* Rb2GeW3O12 [C2]: ML-r²SCAN mean electron mass 3.2 m_e
* BaCrSn2F8 [P-1]: ML-HSE electronic permittivity 2.83
* Zn(0001)/ZrNCl monolayer junction: ML-r2SCAN+rVV10 with HSE06 band edges (remark: this method failed a lab check) electron barrier 0.20 eV
* Pnma SrCO3(001) on Pnma Sr3SiO(100): ML-r2SCAN+rVV10 with HSE06 band edges valence offset (film less substrate) -5.24 eV
* Re(0001)/BiOI monolayer junction: ML-r2SCAN+rVV10 with HSE06 band edges (remark: this method failed a lab check) electron barrier -0.63 eV
* tetragonal Ba3RaMn8Se6S2O4 [P4/mmm]: ML-r²SCAN bulk modulus 59 GPa
* monoclinic Sn3Se2I2 [C2/m]: ML-r2SCAN+rVV10 energy of formation -0.46 eV/atom
* NaSbO3/NaxAg1−xTaO3 (x = 0.5) heterojunction, pseudomorphic on KNbTe3(001): an ML model of a dielectric-dependent hybrid + spin-orbit coupling (remark: this method failed a lab check) electron barrier from the first layer into the second 1.59 eV
* Pt(111)/PbI2 monolayer junction: ML-r2SCAN+rVV10 with HSE06 band edges (remark: this method failed a lab check) electron barrier 0.59 eV
* triclinic AsNb2O6 [P-1]: ML-r2SCAN+U (remark: without LO-TO splitting) top optical phonon 890 cm-1
* monoclinic La6O3(VO4)4 [C2]: ML-r²SCAN (remark: without LO-TO splitting) top optical phonon 918 cm-1
* NiTe2/SnSe2 monolayer junction: ML-r2SCAN+rVV10 unrelaxed work of separation 0.32 J/m²